Rough figures, taken from calculations and perturbed at random

When a nearest-neighbor V_Mg–Al_Mg pair in cubic MgO in No. 225 is calculated with approximate hybrid DFT (HSE06), the complex binding energy (Al_Mg[+] + V_Mg[2-] → (Al_Mg-V_Mg)[-], > 0 is attractive) is 0.91 eV.

We ran approximate hybrid DFT (HSE06) on a nearest-neighbor Y_Al–C_N pair in w-AlN and found that its complex binding energy (C_N[3+] + Y_Al[0] → (C_N-Y_Al)[3+], > 0 is attractive) is 1.5 eV.

When S migration by the vacancy mechanism in SnO in P4/nmm (tetragonal, on O's site, paired with a vacancy of O, charge +2) is calculated with approximate hybrid DFT (HSE06), the migration barrier in the (0 0 1) plane is 1.05 eV.

We ran approximate hybrid DFT (HSE06) on a nearest-neighbor Sr_La–N_O pair in hexagonal La2O3 (remark: N_O–Sr_La(+6) may not be converged; the host may rearrange around N_O–Sr_La(+4); N_O–Sr_La(+4) may not be converged) and found that its (6+/4+) CTL above the VBM is 0.81 eV.

We ran approximate hybrid DFT (HSE06) on a nearest-neighbor S_C–S_C pair in 4H-SiC (remark: S_C–S_C(+4) may not be converged) and found that its complex binding energy (S_C[2+] + S_C[2+] → (S_C-S_C)[4+], > 0 is attractive) is -1.77 eV.

We ran approximate hybrid DFT (HSE06) on a nearest-neighbor Li_Be–F_O pair in wurtzite BeO in No. 186 and found that its complex binding energy (F_O[+] + Li_Be[-] → (F_O-Li_Be)[0], > 0 is attractive) is 1.03 eV.

When migration of the S_O–V_O pair in polar orthorhombic HfO2 (q=+2) is calculated with approximate DFT (r2SCAN), the E_mig along [0 0 1] is 1.36 eV.

When a nearest-neighbor V_Si–V_O pair in quartz (SiO2) in No. 154 is calculated with approximate hybrid DFT (HSE06), the complex binding energy (V_O[0] + V_Si[-] → (V_O-V_Si)[-], > 0 is attractive) is 5.44 eV.

We ran approximate hybrid DFT (HSE06) on F migration by the interstitial mechanism in GaSb in F-43m (zinc-blende, charge -1) and found that its three-dimensional migration energy is 0.59 eV.

When a nearest-neighbor C_i–Sb_Si pair in diamond cubic Si in No. 227 is calculated with approximate hybrid DFT (HSE06), the complex binding energy (Sb_Si[+] + C_i[-] → (Sb_Si-C_i)[0], > 0 is attractive) is 0.77 eV.

We ran approximate DFT (r2SCAN) on migration of the Hf_B–V_B pair in zinc-blende BN (q=-2) and found that its three-dimensional migration energy is 5.41 eV.

When migration of the Ti_Zn–V_Zn pair in zinc-blende ZnTe (q=0) is calculated with approximate hybrid DFT (HSE06), the three-dimensional migration energy is 1.51 eV.

When migration of the aluminum interstitial in cuprite Cu2O (q=+1) is calculated with approximate DFT (r2SCAN) (remark: The r2SCAN search in the smaller supercell gave a path whose top lies 0.6 eV above this path's highest saddle in that same cell; r2SCAN's barrier changed by +0.35 eV from the smaller supercell to the larger, so it may not be converged in the cell's size; In r2SCAN a form with the displaced host atom further from the guest, or the host further rearranged, lies up to 0.2 eV below the lowest compact form), the three-dimensional migration energy is 0.73 eV.

We ran approximate hybrid DFT (HSE06) on a nearest-neighbor Y_Ge–N_O pair in alpha-quartz GeO2 (remark: N_O–Y_Ge can rearrange into a lower defect; Y_Ge can rearrange into a lower defect) and found that its complex binding energy (N_O[-] + Y_Ge[-] → (N_O-Y_Ge)[2-], > 0 is attractive) is -0.56 eV.

When a nearest-neighbor Se_S–F_S pair in 2H-MoS2 in No. 194 is calculated with approximate hybrid DFT (HSE06) (remark: F_S–Se_S(0) has its parts in two layers), the complex binding energy (E_F = E_v + E_g/2, > 0 is attractive) is 0.18 eV.

We ran approximate hybrid DFT (HSE06) on a nearest-neighbor H_i–Mg_Ti pair in anatase TiO2 in No. 141 and found that its complex binding energy (Mg_Ti[2-] + H_i[+] → (Mg_Ti-H_i)[-], > 0 is attractive) is 0.18 eV.

When migration of the silicon interstitial in garnet Y3Al5O12 (q=+4) is calculated with approximate hybrid DFT (HSE06), the three-dimensional migration energy is 1.61 eV.

We ran approximate hybrid DFT (HSE06) on F on O's site next to a vacancy of Al in θ-Al2O3 in C2/m and found that its (0/-) CTL above the VBM is 0.83 eV.

When C on O's site in rutile SnO2 in P42/mnm is calculated with approximate hybrid DFT (HSE06), the (2+/-) CTL above the VBM is 2.68 eV.

When B on Si's site next to P on Si's site in β-Si3N4 in P63/m is calculated with approximate hybrid DFT (HSE06), the complex binding energy (neutral pair from neutral constituents, > 0 is attractive) is 5.07 eV.

We ran approximate hybrid DFT (HSE06) on a nearest-neighbor V_O–Y_Zr pair in monoclinic ZrO2 in No. 14 and found that its (0/-) CTL above the VBM is 4.4 eV.

We ran approximate DFT (r2SCAN) on migration of the Sn_Ru–V_Ru pair in hcp Ru and found that its barrier to migration along, but not necessarily only along, [1 0 0] is 2.64 eV.

When a nearest-neighbor H_i–N_O pair in tetragonal HfSiO4 in No. 141 is calculated with approximate hybrid DFT (HSE06), the (2+/0) CTL above the VBM is 1.18 eV.

When migration of the Zn_Al–V_Al pair in fcc Al is calculated with approximate DFT (r2SCAN), the three-dimensional migration energy is 0.89 eV.